Estimates, from a fitted model

Columns: ML-estimated energy gap [electron volts]; ML-estimated melting temperature [K]
Mn0.25Fe0.75Mo3ZnO8: 1.24 1491
BaAl2SiS6: 4.05 1398
Pr2ZrAg4SeS6: 1.57 1377
CsDyS2O8: 7.41 1176
GaBi0.01As0.99: 1.29 1427
Zn0.95Ga0.05P0.1Se0.9: 2.29 1568
KYPb2O6: 2.17 1565
AlBi2ClS4: 1.52 1069
K2Sr(SO3)2: 5.87 1026
Al0.32Ga0.68As: 1.85 1469
Nd3H6N5: 2.85 1071
Cu1.21Pd0.001O0.789: 1.63 1400
Si0.96Sn0.04: 0.99 1452
In3As1.46P1.54 (F-43m): 0.88 1229
KSbP2S5.64O0.36: 2.81 769
Ba3F4O5Ti2: 3.60 1455
Li0.5SnPb1.75S3.9Se0.1: 1.51 1003
LiZnNbSe4 (I-4): 1.98 1102
Sr10Ge16B6O51: 5.27 1586
Bi2Se2.66S0.34: 0.40 966
Rb2Tb2Sb2Se9: 1.43 1056
NaGaSiTe4: 1.55 858
Cs15Nb2B3Br7N9: 2.91 863
ZrSnTe3: 0.32 1257
Zn0.97In0.03Sb0.01Te0.99: 2.14 1429
Ba8Si2PtO14: 2.70 1824
CsCuNa5SeTe3: 2.05 1025
Zn0.72Mn0.28Ga2Se4: 2.41 1304
Ga7As3P4: 2.03 1486
RbV(AgS2)2 (Ama2): 1.55 1000
I4Se0.96S0.04: 1.25 377
Ni2Ta4O11: 3.48 2075